Neural-network predictions for possibly hypothetical materials (not first-principles results).

We ran ML-r2SCAN + spin-orbit coupling on C12H7CuN6O2 in P21 and found that its conduction-electron spin splitting is 0.0 meV. When BaYAgTeS2 in Pnma is calculated with ML-r2SCAN + spin-orbit coupling, the conduction-electron spin splitting is 0.0 meV. When C7H5N3OS in P21/c is calculated with ML-r2SCAN + spin-orbit coupling, the conduction-electron spin splitting is 0.0 meV. We ran ML-r2SCAN + spin-orbit coupling on Cs2Na6Pu3F22 in P-1 and found that its conduction-electron spin splitting is 0.0 meV. We ran ML-r2SCAN + spin-orbit coupling on Pb8H14O2Se2 in P-1 and found that its conduction-electron spin splitting is 0.0 meV. When C4Br8N3O3P in P21 is calculated with ML-r2SCAN + spin-orbit coupling, the conduction-electron spin splitting is 0.7 meV. When Rb2LiNbS4 in P-1 is calculated with ML-r2SCAN + spin-orbit coupling, the conduction-electron spin splitting is 0.0 meV. When LiZrO(AsO4) in C2/c is calculated with ML-r2SCAN + spin-orbit coupling, the conduction-electron spin splitting is 0.0 meV. When Al16GeSi7Se8 in I-4 is calculated with ML-r2SCAN + spin-orbit coupling, the conduction-electron spin splitting is 0.0 meV. We ran ML-r2SCAN + spin-orbit coupling on InGa2Se4 in P-3m1 and found that its conduction-electron spin splitting is 0.0 meV. When CaSnSe2 in P4/nmm is calculated with ML-r2SCAN + spin-orbit coupling, the conduction-electron spin splitting is 0.0 meV. When Ge9Cu6O8Pb2 in P-1 is calculated with ML-r2SCAN + spin-orbit coupling, the conduction-electron spin splitting is 0.0 meV. When CsCuZrO3 in Pnc2 is calculated with ML-r2SCAN + spin-orbit coupling, the conduction-electron spin splitting is 0.0 meV. We ran ML-r2SCAN + spin-orbit coupling on Li4Al3InS8 in R-3m and found that its conduction-electron spin splitting is 0.0 meV. When C6H2O2F4 in P21/c is calculated with ML-r2SCAN + spin-orbit coupling, the conduction-electron spin splitting is 0.0 meV. When Cs3InSb2 in Pnma is calculated with ML-r2SCAN + spin-orbit coupling, the conduction-electron spin splitting is 0.0 meV. We ran ML-r2SCAN + spin-orbit coupling on Cu2MnHfS4 in Pc and found that its conduction-electron spin splitting is 0.9 meV. We ran ML-r2SCAN + spin-orbit coupling on Rb2SnGe3Te9 in P63/m and found that its conduction-electron spin splitting is 0.0 meV. When La2SnAt2 in R-3m is calculated with ML-r2SCAN + spin-orbit coupling, the conduction-electron spin splitting is 0.0 meV. When Nd2Mo4O15 in P-1 is calculated with ML-r2SCAN + spin-orbit coupling, the conduction-electron spin splitting is 0.0 meV. We ran ML-r2SCAN + spin-orbit coupling on CaSrYSbO6 in F-43m and found that its conduction-electron spin splitting is 0.0 meV. We ran ML-r2SCAN + spin-orbit coupling on K2AgBiCl6 in R3 and found that its conduction-electron spin splitting is 33.0 meV. We ran ML-r2SCAN + spin-orbit coupling on Rb3CsAs2O5 in Cm and found that its conduction-electron spin splitting is 0.2 meV. When Ga2WO4(SeO3)2 in Pnma is calculated with ML-r2SCAN + spin-orbit coupling, the conduction-electron spin splitting is 0.0 meV.